# Surrogate-model predictions for real and hypothetical materials

Calculations on Pt8Zn [I4/mmm] with ML-DFT-r2SCAN yield a C11 of 373 GPa.

Calculations on Ge2S3 [P-31m] with ML-r2SCAN+rVV10 yield a C11 of 98 GPa.

With ML-DFT-r2SCAN, we obtain for BeNb2C3 [P-3m1] a C11 of 513 GPa.

Calculations on cubic SnBi2 [#227] with ML-r2SCAN+rVV10 yield a C11 of 71 GPa.

Calculations on rhombohedral Y3Fe3Sn2Zn [#160] with ML-DFT-r2SCAN yield a C11 of 133 GPa.

Calculations on orthorhombic NiTe2F [#20] with ML-r2SCAN+rVV10 yield a C11 of 76 GPa.

Calculations on rhombohedral Sr2Li2Mg5Ir3O13 [#160] with ML-DFT-r2SCAN yield a C11 of 267 GPa.

Calculations on Ga2GeAs3 [Cc] with ML-DFT-r2SCAN yield a C11 of 110 GPa.

With ML-r2SCAN+rVV10, we obtain for tetragonal Pd3SiSe4 [#121] a C11 of 93 GPa.

With ML-DFT-r2SCAN, we obtain for triclinic Na2NdSbF10 [#2] a C11 of 75 GPa.

With ML-DFT-r2SCAN, we obtain for cubic ThPd2In [#225] a C11 of 157 GPa.

Calculations on CaNi2Pd11Pt [C2/m] with ML-DFT-r2SCAN yield a C11 of 237 GPa.

With ML-DFT-r2SCAN, we obtain for orthorhombic BaCa6Pb3N2 [#65] a C11 of 92 GPa.

Calculations on BaSr2Ga6 [P6/mmm] with ML-DFT-r2SCAN yield a C11 of 107 GPa.

With ML-DFT-r2SCAN, we obtain for tetragonal Nb6RhIr [#139] a C11 of 324 GPa.

With ML-r2SCAN+U, we obtain for cubic AgMoF6 [#225] a C11 of 80 GPa.

With ML-DFT-r2SCAN, we obtain for tetragonal Ti35Fe13Ni10Pd14 [#87] a C11 of 234 GPa.

With ML-r2SCAN+rVV10, we obtain for orthorhombic Cu2ZnSnTe2S2 [#42] a C11 of 108 GPa.

Calculations on monoclinic Sr2CoYO5 [#4] with ML-r2SCAN+U yield a C11 of 164 GPa.

With ML-DFT-r2SCAN, we obtain for LaCoGe2 [Cmcm] a C11 of 165 GPa.

With ML-DFT-r2SCAN, we obtain for tetragonal La3CuAg2 [#123] a C11 of 78 GPa.

Calculations on hexagonal Y3RhPtIn3Ge [#174] with ML-DFT-r2SCAN yield a C11 of 156 GPa.

Calculations on rhombohedral Ru3Rh4In [#166] with ML-DFT-r2SCAN yield a C11 of 465 GPa.

With ML-r2SCAN+rVV10, we obtain for MnGeSe4 [P2/m] a C11 of 107 GPa.

Calculations on trigonal PtAl4Ge5 [#164] with ML-DFT-r2SCAN yield a C11 of 146 GPa.

Calculations on Y3RhAg2Al3 [P-62m] with ML-DFT-r2SCAN yield a C11 of 125 GPa.

Calculations on orthorhombic Ca2La5TeIrPd3 [#38] with ML-r2SCAN+rVV10 yield a C11 of 81 GPa.

Calculations on hexagonal CaHgCo [#186] with ML-DFT-r2SCAN yield a C11 of 99 GPa.

Calculations on tetragonal BaTi2Bi4PdPt [#99] with ML-r2SCAN+rVV10 yield a C11 of 106 GPa.

Calculations on Y2PdPt [Pmn21] with ML-DFT-r2SCAN yield a C11 of 135 GPa.

With ML-DFT-r2SCAN, we obtain for tetragonal Zr3As4Sb4 [#121] a C11 of 158 GPa.

Calculations on tetragonal Sc3CuGa3Ge2 [#119] with ML-DFT-r2SCAN yield a C11 of 159 GPa.